| Compound | Functional | Remark | Conduction band discontinuity (insulator minus the semiconductor) [eV] |
|---|---|---|---|
| amorphous Tm₀.₉Al₀.₁O₁.₅ on top of GaN | ML-r²SCAN with hybrid band edges | a learned potential made the glass; this method failed a lab check; 4f levels left out | 1.5 |
| amorphous Sc₀.₉Bi₀.₁O₀.₉₁N₀.₃₉ on top of GaN | ML-r²SCAN with hybrid band edges | a learned potential made the glass; this method failed a lab check | 0.8 |
| amorphous Lu₀.₉Al₀.₁O₁.₅ on top of GaAs | ML-r²SCAN with hybrid band edges | a learned potential made the glass; this method failed a lab check | 1.9 |
| amorphous Ca0.9Mg0.1O1 on Ga2AsP | ML-r²SCAN with hybrid band edges | a learned potential made the glass; this method failed a lab check | 1.0 |
| amorphous GeO on top of SiGe | ML-r²SCAN with hybrid band edges | a learned potential made the glass; this method failed a lab check | 1.4 |
| amorphous Hf0.6Nb0.4O2.2 on monolayer WS2 | ML-r²SCAN with hybrid band edges | a learned potential made the glass; this method failed a lab check | 0.7 |
| amorphous Ba0.8Zr0.2O1.2 on GaAs | ML-r²SCAN with hybrid band edges | a learned potential made the glass; this method failed a lab check | 1.4 |
| amorphous AlO₀.₉₁N₀.₃₉ on top of 4H-SiC | ML-r²SCAN with hybrid band edges | a learned potential made the glass; this method failed a lab check | 0.6 |